Machine-learning estimates, not calculations

Formula, System, Theory, Remark, Result
monoclinic gallium(III) oxide, complex of a P substitutional on O and a Li substitutional on Ga, ML-estimated HSE06, -, binding energy (positive if they attract) (Li_Ga(0) + P_O(+3) → Li_Ga–P_O(+3)) 5.9 eV
rutile stannic oxide, "diffusion of interstitial Mn, q = +4", ML-predicted r2SCAN, -, migration barrier 1.16 eV
α-gallium(III) nitride, complex of a Co interstitial and a Fe substitutional on Ga, ML-HSE06, shallow levels aren't counted, transition level above valence band (+2/+1) 1.26 eV
cuprite (copper(I) oxide), complex of an Y substitutional on Cu and a Sb substitutional on Cu, estimated HSE06, -, binding energy (positive if they attract) (between neutral defects) 0.45 eV